Neural-network predictions for real and hypothetical materials (not simulated directly):

We ran ML-RPBE on Ir$_4$Ni$_9$Rh$_3$ (001) (space group Pmm2, #25) and found that its RPBE ΔE$_{ads}$(*O) is 0.35 eV.

When SnTi$_2$TlY$_4$ (10$\bar{1}$0) (space group P$\bar{6}$m2, #187) is calculated with ML-r²SCAN, the energy of adsorption of NH$_3$ (r²SCAN meta-GGA) is -1.18 eV.

We ran an ML model of the study of adsorption in HSE06+D4 (starting from r2SCAN's structures) on Ni$_3$Pt (111) (space group Pm$\bar{3}$m, #221) and found that its E$_{ads}$(H) from HSE06+D4 is -0.71 eV.

We ran an ML model of the study of adsorption in HSE06+D4 (starting from r2SCAN's structures) on Bi$_5$O$_{12}$Re$_2$ (11$\bar{2}$) (space group C2/m, #12) and found that its E$_{ads}$(N) from HSE06+D4 is 0.63 eV.

When the (001) surface of AuVMoO6 (space group P21/m) is calculated with an ML model of the study of adsorption in HSE06 (starting from r2SCAN's structures), the ΔE$_{ads}$(CO) at the HSE06 level is -0.45 eV.

When ordered YAs$_{0.5}$P$_{0.5}$ (10$\bar{1}$0) (space group P6$_3$/mmc, #194) is calculated with ML-RPBE, the adsorption energy of HCOO calculated with the RPBE functional is -1.91 eV.

When Ag$_2$Au$_5$Pt$_2$ (01$\bar{1}$) (space group P$\bar{1}$, #2) is calculated with ML-r²SCAN, the oxygen adsorption energy calculated with the r²SCAN functional is 1.89 eV.

We ran ML-r²SCAN on chalcopyrite silver indium telluride (110) and found that its chlorine adsorption energy calculated with the r²SCAN functional is -0.01 eV.

We ran an ML model of the study of adsorption in HSE06 (starting from r2SCAN's structures) on Ge$_4$Sc$_5$ (100) (space group Cmce, #64) and found that its E$_{ads}$(H) from HSE06 is -0.76 eV.

When Be$_3$Ge$_5$Zr$_3$ (100) (space group C2/m, #12) is calculated with an ML model of the study of adsorption in HSE06+D4 (starting from r2SCAN's structures), the E$_{ads}$(S) from HSE06+D4 is -1.85 eV.

We ran ML-RPBE on AlO$_4$Ta (001) (space group Pbcn, #60) and found that its RPBE ΔE$_{ads}$(*H) is 0.86 eV.

We ran an ML model of the study of adsorption in HSE06 (starting from r2SCAN's structures) on La$_3$Ni$_4$Ta (112) (space group I4/mmm, #139) and found that its ΔE$_{ads}$(CO) at the HSE06 level is -2.47 eV.

When Fe$_5$Ga$_2$Ru (041) (space group Pbam, #55) is calculated with an ML model of the study of adsorption in HSE06 (starting from r2SCAN's structures), the ΔE$_{ads}$(OH) at the HSE06 level is -0.65 eV.

When Ir$_3$MgNi (100) (space group I4mm, #107) is calculated with ML-r²SCAN, the hydrogen adsorption energy calculated with the r²SCAN functional is -0.76 eV.

When BiGa$_4$O$_8$ (20$\bar{1}$) (space group C2/m, #12) is calculated with ML-RPBE, the RPBE ΔE$_{ads}$(*S) is 0.71 eV.

We ran ML-r²SCAN on the (121) surface of Zr5BN4 (space group I4/m) and found that its energy of adsorption of CO (r²SCAN meta-GGA) is -1.45 eV.

We ran ML-r²SCAN on the (110) surface of GdIn (space group Pm-3m) and found that its energy of adsorption of OH (r²SCAN meta-GGA) is -2.10 eV.

When the (10-10) surface of MoVN2 (space group P63/mmc) is calculated with an ML model of the study of adsorption in HSE06 (starting from r2SCAN's structures), the ΔE$_{ads}$(HCOO) at the HSE06 level is -2.34 eV.

When GaSiTi$_2$ (201) (space group P4/mbm, #127) is calculated with an ML model of the study of adsorption in HSE06+D4 (starting from r2SCAN's structures), the OH adsorption energy (HSE06+D4) is -1.70 eV.

We ran ML-r²SCAN on the (10-14) surface of Li2VMo2 (space group R-3m) and found that its energy of adsorption of H$_2$O (r²SCAN meta-GGA) is -0.77 eV.

We ran ML-r²SCAN on Fe$_3$GaSb (20$\bar{2}$1) (space group P$\bar{6}$m2, #187) and found that its energy of adsorption of CO (r²SCAN meta-GGA) is -1.65 eV.

We ran ML-RPBE on Ir$_7$Ni$_2$U (11$\bar{2}$) (space group C2/m, #12) and found that its RPBE ΔE$_{ads}$(*H) is -0.50 eV.

When Ga$_3$LaV$_2$ (010) (space group Cmcm, #63) is calculated with an ML model of the study of adsorption in HSE06 (starting from r2SCAN's structures), the E$_{ads}$(O) from HSE06 is -1.60 eV.

When AcIr$_2$ (111) (space group Fd$\bar{3}$m, #227) is calculated with ML-RPBE, the RPBE ΔE$_{ads}$(*N) is -1.01 eV.